{"formula": "AgI(110) [F-43m]/CdS(110) [F-43m] junction", "xc": "ML-r2SCAN+rVV10 with HSE06 band edges", "valence offset (film less substrate) [eV]": 0.64}
{"formula": "Ge2As2O7", "sg": "#14", "xc": "ML-r2SCAN", "bulk modulus [GPa]": 21.6}
{"formula": "C5H3ClCuN2O2", "sg": "#7", "xc": "ML-r2SCAN+rVV10", "mean electron mass [m_e]": 14.7}
{"formula": "amorphous In46Ge28Ga14Zn12 oxide", "xc": "ML-r2SCAN", "remark": "a learned potential made the glass", "static dielectric constant": 12.9}
{"formula": "TlAlGeSe3", "sg": "#11", "case": "thallium-site vacancy", "xc": "ML-r2SCAN with HSE06 band edges", "remark": "further charges may be stable", "transition level above valence band (0/-1) [eV]": 0.00}
{"formula": "Ga48Se52 glass", "xc": "ML-r2SCAN+rVV10", "remark": "a learned potential made the glass", "density [g/cm³]": 4.88}
{"formula": "1L-Sb2Te3 supported on MoSi2(110)", "xc": "ML-r2SCAN+rVV10 with HSE06 band edges", "remark": "this method failed a lab check", "electron barrier [eV]": -0.24}
{"formula": "Hf3B", "sg": "I4/mmm", "case": "(112) surface", "xc": "ML-r2SCAN", "work function [eV]": 3.90}